# Properties predicted by machine learning for real and hypothetical materials (not first-principles results)

formula  symmetry  functional  remark  estimated Eg [eV]
Sb3Al5O12  Pm  ML-DFT-HSE06  -  3.98
Cd3Pm4La3B15O36  P2_1/m  ML-DFT-HSE06  4f levels left out  5.78
In4CaMgO8  R3m  ML-DFT-HSE06  -  2.91
GaGe3Sb  Imma  ML-DFT-HSE06  -  0.31
K5NaCe2Cr6O24  C2/m  ML-DFT-HSE06  -  1.95
Ce2NiRb3P6  C2/m  ML-DFT-HSE06  -  0.67
ZnCdMg2Te4  Cm  ML-DFT-HSE06  -  2.42
ZnLu2Se4  Pnma  ML-DFT-HSE06  -  2.67
IrNaS2  R-3m  ML-GW (G0W0 from r2SCAN)  -  2.13
beryllium silicon nitride  P3m1  ML-DFT-HSE06  -  5.21
Ca12SnPoTe4Ir2  Cm  ML-DFT-HSE06  -  0.85
NaPaGaSiAs3  Cc  ML-DFT-HSE06  -  1.16
Ga2Fe2Se5  P-3m1  ML-GW (G0W0 from HSE06)  -  1.13
SiO(SO4)  P212121  ML-DFT-HSE06  -  7.40
ScB3H15CN2O12  P-1  ML-DFT-HSE06  -  6.42
Pd2CuScBa4S4  P1  ML-DFT-HSE06  -  0.63
GeS2  P63mc  ML-HSE06+D3  -  1.28
ordered Rb0.75Na0.25Pb  Cmcm  ML-DFT-HSE06  -  0.64
SnCd6Y3Li3Ba2S16  P-1  ML-DD-r2SCANH with spin-orbit coupling  -  2.97
InB7As2P6  C2/m  ML-DFT-HSE06  -  0.74
In3AgAs2Se2  P-4m2  ML-DFT-HSE06  -  0.51
Pu2SrRb2H2Br8  P-1  ML-DFT-HSE06  -  3.36
Pb8ZnRb5  R-3m  ML-DFT-HSE06  -  0.12
MgSr3Ge2  Ibam  ML-DFT-HSE06  -  0.59